Approximate values from a learned model for known or invented materials:

Compound & Symmetry & Case & Theory & Result \\
\hline
Zn$_6$Ni$_5$O$_{15}$ & R32, No. 155 & at a temperature of 300 K & ML-r²SCAN+U & κ$_{lat}$ without phonon-isotope scattering 8.1 W/m·K \\
Y$_2$SiF$_2$ & P$\bar{3}$m1, No. 164 & at a temperature of 300 K & ML-r²SCAN+rVV10 & κ$_{lat}$ without phonon-isotope scattering 6.0 W/m·K \\
La$_4$Se$_7$Nb & P1, No. 1 & - & ML-DFT (r2SCAN) & isotropic average of the lattice thermal conductivity tensor at 300 K without isotopic disorder (phonon Boltzmann equation, r2SCAN meta-GGA) 0.99 W/m·K \\
NaAg$_2$PS$_4$ & I$\bar{4}$2m, No. 121 & - & ML-DFT (r2SCAN) & isotropic average of the lattice thermal conductivity tensor at 300 K without isotopic disorder (phonon Boltzmann equation, r2SCAN meta-GGA) 0.48 W/m·K \\
NiMoO4 & P-6m2 & at 300 K & ML-r²SCAN+U & κ$_{lat}$ without phonon-isotope scattering 10.9 W/m·K \\
MgCdTe$_2$ & Pmn2$_1$, No. 31 & - & ML-r²SCAN+rVV10 & isotropic average of the lattice thermal conductivity tensor at 300 K without isotopic disorder (phonon Boltzmann equation, r2SCAN meta-GGA) 4.3 W/m·K \\
La3MoO7 & Pmn21 & at 300 K & ML-r²SCAN+U & κ$_{lat}$ without phonon-isotope scattering 1.81 W/m·K \\
GeGaSe & P21/c & - & ML-DFT (r2SCAN) & isotropic average of the lattice thermal conductivity tensor at 300 K without isotopic disorder (phonon Boltzmann equation, r2SCAN meta-GGA) 10.1 W/m·K \\
Cd$_4$MnTe$_5$ & I$\bar{4}$, No. 82 & - & ML-r²SCAN+rVV10 & isotropic average of the lattice thermal conductivity tensor at 300 K without isotopic disorder (phonon Boltzmann equation, r2SCAN meta-GGA) 4.8 W/m·K \\
Ca2Sb3O8 & P63 & at 300 K & ML-r²SCAN+U & κ$_{lat}$ without phonon-isotope scattering 1.91 W/m·K \\
ZrNi$_2$Pd$_2$SeO$_{10}$ & P$\bar{1}$, No. 2 & at a temperature of 300 K & ML-r²SCAN+U & κ$_{lat}$ without phonon-isotope scattering 8.1 W/m·K \\
GePtO$_4$ & P2$_1$/c, No. 14 & - & ML-DFT (r2SCAN) & isotropic average of the lattice thermal conductivity tensor at 300 K without isotopic disorder (phonon Boltzmann equation, r2SCAN meta-GGA) 28.6 W/m·K \\
Ca$_7$Mg$_6$SnSb$_6$As$_4$ & P$\bar{3}$m1, No. 164 & at a temperature of 300 K & ML-r²SCAN+rVV10 & κ$_{lat}$ without phonon-isotope scattering 2.68 W/m·K \\
PdGeSe & P2$_1$3, No. 198 & temperature: 300 & ML-r²SCAN+rVV10 & isotropic average of the lattice thermal conductivity tensor at 300 K without isotopic disorder (phonon Boltzmann equation, r2SCAN meta-GGA) 15.1 W/m·K \\
Si$_3$As$_4$ & Pnma, No. 62 & temperature: 300 & ML-DFT (r2SCAN) & isotropic average of the lattice thermal conductivity tensor at 300 K without isotopic disorder (phonon Boltzmann equation, r2SCAN meta-GGA) 16.5 W/m·K \\
K$_4$Ga$_3$Sb$_2$As$_4$F$_2$ & P2$_1$/c, No. 14 & at a temperature of 300 K & ML-DFT (r2SCAN) & κ$_{lat}$ without phonon-isotope scattering 1.77 W/m·K \\